Machine-learning estimates, not calculations

Pbcn FeAl3Si2(001) on P-4m2 CdZnTe2(001) [zincblende (100)] by ML-predicted r2SCAN+rVV10 (remark: this method failed a lab check: work of separation) -> work of separation 1.4 J/m²
marcasite-type CuSe$_{2}$ (101) grown on cubic FeCo (110) by ML-predicted r2SCAN+rVV10 -> work of separation 2.6 J/m²
rhombohedral MoS$_{2}$ (0001) grown on tetragonal CdGeAs$_{2}$ (110) by ML-predicted r2SCAN+rVV10 -> work of separation 0.3 J/m²
cubic CoGa (111) grown on cubic AuZn (111) by ML-predicted r2SCAN+rVV10 -> work of separation 3.2 J/m²
hexagonal WS$_{2}$ (0001) grown on rock-salt NaI (100) by ML-predicted r2SCAN+rVV10 -> work of separation 0.2 J/m²
cubic NaBr (100) grown on tetragonal TeO$_{2}$ (101) by ML-predicted r2SCAN+rVV10 -> work of separation 0.4 J/m²
hexagonal Zr$_{3}$Al$_{3}$C$_{5}$ (0001) grown on C15 HfMo$_{2}$ (111) by ML-predicted r2SCAN+rVV10 -> work of separation 3.5 J/m²
cubic Nb$_{3}$Pt (100) grown on bcc Mo (100) by ML-predicted r2SCAN+rVV10 -> work of separation 5 J/m²
orthorhombic Nb$_{2}$B$_{3}$ (010) grown on δ-Ni$_{2}$Si (101) by ML-predicted r2SCAN+rVV10 -> work of separation 4.4 J/m²
hexagonal MoTe$_{2}$ (0001) grown on trigonal Pd$_{3}$P$_{2}$S$_{8}$ (0001) by ML-predicted r2SCAN+rVV10 -> work of separation 0.2 J/m²
cubic Mo$_{3}$Ge (100) grown on L21 Co$_{2}$FeAl (111) by ML-predicted r2SCAN+rVV10 -> work of separation 4.7 J/m²
P6/mmm YGa2(0001) on Cmc21 Si2N2O(100) by ML-predicted r2SCAN+rVV10 (remark: this method failed a lab check: work of separation) -> work of separation 3.9 J/m²
Fd-3m ZnAl2S4(111) on Fm-3m HgF2(111) by ML-predicted r2SCAN+rVV10 -> work of separation 1.5 J/m²
Pm-3m LuPd(110) on Fm-3m TiN(100) by ML-predicted r2SCAN+rVV10 -> work of separation 1.8 J/m²
rhombohedral LaCuO$_{3}$ (11-20) grown on cubic InAs (110) by ML-predicted r2SCAN+rVV10 (remark: this method failed a lab check: work of separation) -> work of separation 1.5 J/m²
rhombohedral Ga$_{2}$O$_{3}$ (10-11) grown on tetragonal ZnCN$_{2}$ (100) by ML-predicted r2SCAN+rVV10 -> work of separation 1 J/m²
interface between TiAl (101) and CoSi$_{2}$ (111) (fluorite type) by ML-predicted r2SCAN+rVV10 (remark: this method has passed no lab check, and failed one on pairs that react) -> work of separation 3.5 J/m²
P63/mmc V2GaC(0001) on Pnnm RuSb2(010) by ML-predicted r2SCAN+rVV10 (remark: this method failed a lab check: work of separation) -> work of separation 3 J/m²
tetragonal W$_{5}$Si$_{3}$ (100) grown on tetragonal InBi (001) by ML-predicted r2SCAN+rVV10 -> work of separation 1.6 J/m²
tetragonal TaP (103) grown on C15 ScNi$_{2}$ (110) by ML-predicted r2SCAN+rVV10 -> work of separation 3.6 J/m²
interface between Cr (110) and LiF (110) (rock salt type) by ML-predicted r2SCAN+rVV10 (remark: this method failed a lab check: a work of adhesion's change between two substrates) -> work of separation 0.9 J/m²
trigonal GeO$_{2}$ (10-10) grown on orthorhombic Ge$_{2}$ON$_{2}$ (110) by ML-predicted r2SCAN+rVV10 -> work of separation 3.3 J/m²
hexagonal TaSi$_{2}$ (0001) grown on cubic CdS (111)A by ML-predicted r2SCAN+rVV10 (remark: this method failed a lab check: work of separation) -> work of separation 1.2 J/m²
rhombohedral CaPtF$_{6}$ (11-20) grown on orthorhombic LaAsTe (001) by ML-predicted r2SCAN+rVV10 -> work of separation 1.7 J/m²
orthorhombic CaTi$_{2}$O$_{4}$ (001) grown on cubic Yb (111) by ML-predicted r2SCAN+rVV10 -> work of separation 1.5 J/m²
orthorhombic SrBi$_{2}$Ta$_{2}$O$_{9}$ (100) grown on orthorhombic BaCO$_{3}$ (101) by ML-predicted r2SCAN+rVV10 -> work of separation 0.9 J/m²
fcc Pt (100) grown on perovskite YScO$_{3}$ (001) by ML-predicted r2SCAN+rVV10 (remark: this method failed a lab check: work of separation) -> work of separation 2 J/m²
monoclinic Nb$_{2}$Se$_{3}$ (10-1) grown on hexagonal PdTe (10-10) by ML-predicted r2SCAN+rVV10 -> work of separation 0.5 J/m²
α-Pt$_{2}$Si (101) grown on orthorhombic RuAs$_{2}$ (010) by ML-predicted r2SCAN+rVV10 (remark: this method failed a lab check: work of separation) -> work of separation 1.9 J/m²
Pm-3m ZrRu(110) on F-43m AlAs(110) by ML-predicted r2SCAN+rVV10 (remark: this method failed a lab check: work of separation) -> work of separation 2.7 J/m²
P63/mmc Ru(10-11) on P6/mmm ZrB2(0001) by ML-predicted r2SCAN+rVV10 -> work of separation 5.6 J/m²
δ-Ni$_{2}$Si (100) grown on fcc Al (111) by ML-predicted r2SCAN+rVV10 -> work of separation 3.6 J/m²